Calculated results with some random noise added

Q: What does approximate HSE06 give for a complex of boron replacing silicon and magnesium replacing silicon in 4H-SiC (remark: B_Si–Mg_Si can rearrange into a lower defect)?
A: The complex binding energy for (B_Si–Mg_Si) (q = -2) from B_Si (q = -1) + Mg_Si (q = -1) (energy released on pairing) is 0.23 eV.

Task: estimate the approximate HSE06 result for a complex of aluminum replacing hafnium and nitrogen replacing oxygen in baddeleyite-type HfO2.
Answer: complex binding energy for (Al_Hf–N_O) (q = -2) from Al_Hf (q = -1) + N_O (q = -1) (energy released on pairing) -0.55 eV